# Approximate values from a learned model (not simulated directly)

| compound | space group | system | method | remark | result |
|---|---|---|---|---|---|
| triclinic Cs2Sc2Te6U | P-1 | - | ML-HSE06 | - | estimated electronic band gap 1.79 eV |
| CaNi3CuB | R3m | - | ML-r2SCAN | - | estimated electronic band gap 0.00 eV |
| crystalline WAuC2 gate on a-HfO2 | - | - | ML-r2SCAN | a learned potential made the glass; this method failed a lab check | effective workfunction Φ_eff 4.56 eV |
| amorphous Ge0.53Si0.29Te0.18 | - | - | ML-HSE06 | a learned potential made the glass | estimated electronic gap not counting tail states 1.53 eV |
| amorphous Ga0.59Si0.41O1.705 | - | - | ML-r2SCAN+rVV10 | a learned potential made the glass | gravimetric density 3.71 g/cc |
| cubic Fe15Ni | Pm-3m | (210)-oriented surface | ML-r2SCAN | - | work function φ 4.17 eV |
| ZnxCd1−xSe (x = 0.1875)/Al0.1875Ga0.8125As0.8125Sb0.1875, strained to InP (001) | - | - | ML-HSE06 with spin–orbit coupling | this method failed a lab check | band offset CBM(second layer) − CBM(first layer) 0.41 eV |
| In0.375Ga0.625As0.875Sb0.125/In0.875Al0.125As0.375P0.625 on GaSb(110) | - | - | ML-HSE06 with spin–orbit coupling | this method failed a lab check | band offset CBM(second layer) − CBM(first layer) 0.33 eV |
| tetragonal B2FeGeMo4 | I4/mcm | (321)-oriented surface | ML-r2SCAN | - | work function φ 4.40 eV |
| NbAu2 contact on Ga2AsP(001) | - | - | ML-r2SCAN with HSE06 band edges | this method failed a lab check | Ec − EF at the interface 1.09 eV |
| monoclinic Au3Ca3Si | C2/m | - | ML-r2SCAN | - | modulus of elasticity in shear 23.4 GPa |
| AlxGa1−xSb (x = 0.9375)/AlxGa1−xSb (x = 0.875), strained to GaSb (001) | - | - | ML-HSE06 with spin–orbit coupling | this method failed a lab check | band offset VBM(first layer) − VBM(second layer) -0.03 eV |